Estimated by a model fitted to DFT

P63/mmc Ta3AlC2(0001) on Fm-3m YH2(111)
functional: ML-estimated r²SCAN+rVV10
work of interfacial separation: 2.45 J m-2

FeAl6(001)/Mo5Ge3(110) junction
functional: ML-estimated r²SCAN+rVV10
work of interfacial separation: 3.32 J m-2

Sc3InN(110)/Pt(111) junction
functional: ML-estimated r²SCAN+rVV10
work of interfacial separation: 4.15 J m-2

TiH2(112)/Mo(111) junction
functional: ML-estimated r²SCAN+rVV10
work of interfacial separation: 3.33 J m-2

R-3m PtCoO2(01-12) on Fm-3m Co2FeAl(110)
functional: ML-estimated r²SCAN+rVV10
work of interfacial separation: 3 J m-2

MnO2(100)/BeSe(110) junction
functional: ML-estimated r²SCAN+rVV10
work of interfacial separation: 0.96 J m-2

Mg2Si(110)/BaS(100) junction
functional: ML-estimated r²SCAN+rVV10
work of interfacial separation: 0.51 J m-2

Sr-terminated orthorhombic perovskite-structured SrSnO3(010) with a La(111) overlayer
functional: ML-estimated r²SCAN+rVV10
remark: this method failed a lab check: a work of adhesion's change between two substrates
work of separation (WoS): 1.44 J m-2

AuZn(100)/DyH2(111) junction
functional: ML-estimated r²SCAN+rVV10
work of interfacial separation: 2.29 J m-2

Pm-3m TiRe(110) on Cmce CoGe2(201)
functional: ML-estimated r²SCAN+rVV10
work of interfacial separation: 4.38 J m-2

TaN-terminated TaN(0001) (ε-TaN type) with a Sr(111) overlayer
functional: ML-estimated r²SCAN+rVV10
remark: this method has passed no lab check, and failed one on pairs that react
work of separation (WoS): 2.84 J m-2

NbSe2(0001)/Be2C(111) junction
functional: ML-estimated r²SCAN+rVV10
remark: this method failed a lab check: work of separation
work of interfacial separation: 0.78 J m-2

SrTiO3(100)/MnO2(101) junction
functional: ML-estimated r²SCAN+rVV10
work of interfacial separation: 1.37 J m-2

CuAl(11-2)/LaOBr(001) junction
functional: ML-estimated r²SCAN+rVV10
remark: this method failed a lab check: work of separation
work of interfacial separation: 0.32 J m-2

Na2O(111)/Zn2V2O7(110) junction
functional: ML-estimated r²SCAN+rVV10
work of interfacial separation: 0.65 J m-2

HfSiO4(101)/BaCO3(101) junction
functional: ML-estimated r²SCAN+rVV10
work of interfacial separation: 1.42 J m-2

cubic CdSe(110)/InF3(10-14) junction
functional: ML-estimated r²SCAN+rVV10
work of interfacial separation: 0.88 J m-2

LaRh2(111)/YB2(10-11) junction
functional: ML-estimated r²SCAN+rVV10
work of interfacial separation: 2.94 J m-2

Fm-3m CaS(100) on Ibam SiS2(110)
functional: ML-estimated r²SCAN+rVV10
work of interfacial separation: 0.21 J m-2

MoSi-terminated A15-structured Mo3Si(001) with a Pb(001) overlayer
functional: ML-estimated r²SCAN+rVV10
remark: this method has passed no lab check, and failed one on pairs that react
work of separation (WoS): 1.74 J m-2

MnPd(101)/Zr5Si3(10-10) junction
functional: ML-estimated r²SCAN+rVV10
work of interfacial separation: 3.47 J m-2

P4/nmm BaZrN2(001) on I-42d CuGaS2(110)
functional: ML-estimated r²SCAN+rVV10
work of interfacial separation: 0.61 J m-2

Sc2S3(001)/RbNdO2(10-14) junction
functional: ML-estimated r²SCAN+rVV10
work of interfacial separation: 0.84 J m-2

hexagonal NbN(10-11)/Y3Ge4(001) junction
functional: ML-estimated r²SCAN+rVV10
work of interfacial separation: 3.1 J m-2